Estimated by a model fitted to DFT

Au (001) in contact with HfN (001)
functional: ML-estimated r2SCAN+rVV10
remark: this method has passed no lab check, and failed one on pairs that react
W_sep: 2.82 J/m²

CuAl (001) [C2/m] on a V8N (100) [P42/mnm] substrate
functional: ML-estimated r2SCAN+rVV10
W_sep: 3.94 J/m²

ScB12 (111) [Fm-3m] on a Ni3N (0001) [P6322] substrate
functional: ML-estimated r2SCAN+rVV10
W_sep: 5.57 J/m²

Pt2Si3 (0001) [P63/mmc] on a Co2MnSi (110) [Fm-3m] substrate
functional: ML-estimated r2SCAN+rVV10
W_sep: 3.04 J/m²

Rh (110) [Fm-3m] on a CaTe (100) [Fm-3m] substrate
functional: ML-estimated r2SCAN+rVV10
remark: this method failed a lab check: work of separation
W_sep: 1.74 J/m²

BaF2 (111) [Fm-3m] on a Si (100) [Fd-3m] substrate
functional: ML-estimated r2SCAN+rVV10
W_sep: 0.89 J/m²

Ti (0001) in contact with Al-terminated V2AlC (0001)
functional: ML-estimated r2SCAN+rVV10
remark: this method has passed no lab check, and failed one on pairs that react
W_sep: 4.18 J/m²

In2Ge2O7 (010) [C2/m] on a CaZnF4 (101) [I41/a] substrate
functional: ML-estimated r2SCAN+rVV10
W_sep: 1.37 J/m²